crystal; symmetry; method; effective mass of electrons [m0]
Cs3UPu2Te6; C2/m; ML-r²SCAN+rVV10; 10
beta-potassium bismuth sulfide; -; ML-r²SCAN+rVV10; 0.3
K3OCl; Pnma; ML-r²SCAN+rVV10; 0.5
monoclinic La₄Y₂O₉; C2/m; ML-r2SCAN; 0.9
monoclinic RaHfSi₂O₇; C2; ML-r2SCAN; 0.5
triclinic TlAg₃GeBi₃I₁₅; P1̄; ML-r²SCAN+rVV10; 0.6
CsSnSbBr6; P312; ML-r²SCAN+rVV10; 0.9
Cs2NaLiTe2; Ccce; ML-r²SCAN+rVV10; 0.3
monoclinic Cs₂NaEuCl₆; C2; ML-r²SCAN+rVV10; 13
orthorhombic Rb₂TaF₇; Cmmm; ML-r2SCAN; 21
tetragonal Cs₂KRh(CN)₆; I4₁22; ML-r2SCAN; 6
cubic Al₂YWO₆; Fm3̄m; ML-r2SCAN; 0.7